crystal  space group  system  theory  remark  ionization energy [eV]
HgGaBS4(1 1 0)  I-4, tetragonal  -  ML-r2SCAN+rVV10  -  6.37
Ba21Gd2O24  P2/m  (001) surface  ML-r²SCAN  -  2.88
Nd5As2O10Cl(1 0 0)  C2/m, monoclinic  -  ML-r²SCAN  4f levels left out  5.83
PbIn2O5(0 1 1)  Pnma, orthorhombic  -  ML-r²SCAN  -  6.81
MgAl2Si6O16(0 0 1)  P1, triclinic  -  ML-r²SCAN  -  7.34
In2GaAlO6(0 0 1)  P-1, triclinic  -  ML-r²SCAN  -  6.68
GeSiB5  C2  (110) surface  ML-r2SCAN+rVV10  -  5.02
Ag2TaSbO6(1 1 1)  Fm-3m, cubic  -  ML-r²SCAN  -  5.64
ScTiNbO6(1 1 0)  P42nm, tetragonal  -  ML-r²SCAN  -  7.58
Ba3CdSb2O9  P63/m  (11-20) surface  ML-r²SCAN  -  5.32
GeS(1 1 1)  F-43m, cubic  -  ML-r2SCAN+rVV10  -  4.99
V2O5  P63/mmc  (10-10) surface  ML-r²SCAN  -  8.66
CsRbSi4O9  P63  (11-20) surface  ML-r²SCAN  -  5.61
Tb2ZnSnO6(1 1 0)  P21/c, monoclinic  -  ML-r²SCAN  4f levels left out  6.00
Cs2KSbCl6(1 1 1)  Fm-3m, cubic  -  ML-r2SCAN+rVV10  -  5.06
Ca(SH)2  P-3m1  (10-11) surface  ML-r2SCAN+rVV10  -  5.85